Surrogate-model predictions

1. bulk hexagonal BN, Mg occupying one B site in the first coordination shell of C on the B sublattice: ML-predicted HSE06 (remark: shallow levels aren't counted) +1/0 ionization level above the VBM 1.03 eV
2. 4H-SiC, substitutional N on the Si site as a nearest neighbour of substitutional Sb on the C site: surrogate HSE06 (remark: shallow levels aren't counted) thermodynamic charge transition level (+2/+1) from the valence band 1.23 eV
3. zinc-blende InP, nearest-neighbor pair of an extra, interstitial Cu atom and S at a P site: estimated HSE06 (remark: shallow levels aren't counted) E(+2/0) − E_VBM 1.31 eV
4. alpha-quartz SiO2 [P3221], vacancy left by a missing O atom with the Cu_i defect as its nearest neighbour: estimated HSE06 (remark: shallow levels aren't counted) thermodynamic charge transition level (0/-1) from the valence band 6.13 eV
5. monoclinic ZrO2, La replacing a Zr atom next to Lu substituting for Zr: surrogate HSE06 (remark: shallow levels aren't counted) position of the +1/0 level above the VBM 0.48 eV
6. monoclinic HfO2, C on O's site next to Mo on Hf's site: ML-HSE06 (remark: shallow levels aren't counted) +6/+4 charge-state transition energy above the VBM 1.92 eV
7. quartz-type GeO2, single Hf atom replacing Ge and a single Sr atom replacing Ge side by side: ML-predicted HSE06 (remark: shallow levels aren't counted) ε(0/-1) referenced to the valence band edge 2.5 eV
8. hexagonal GaN, Mo_Ga-P_Ga pair: ML-estimated HSE06 (remark: shallow levels aren't counted) +2/+1 thermodynamic level (from VBM) 2.65 eV
9. wurtzite AlN, carbon atom occupying an aluminum site paired with carbon at an aluminum site: ML-estimated HSE06 (remark: shallow levels aren't counted) thermodynamic charge transition level (-2/-4) from the valence band 5.19 eV
10. hafnon, HfSiO4, C substituting for Si adjacent to one C atom in place of a host Hf atom: ML-predicted HSE06 (remark: shallow levels aren't counted) E(+2/+1) − E_VBM 0.55 eV
11. MgO [Fm-3m], O substituting for Mg with a single Sc atom replacing Mg as its nearest neighbour: estimated HSE06 (remark: shallow levels aren't counted) transition level above valence band (-2/-3) 5.98 eV
12. α-Al2O3, As substituting for O and an interstitial H atom side by side: ML-HSE06 (remark: shallow levels aren't counted) thermodynamic charge transition level (+4/+2) from the valence band 1.21 eV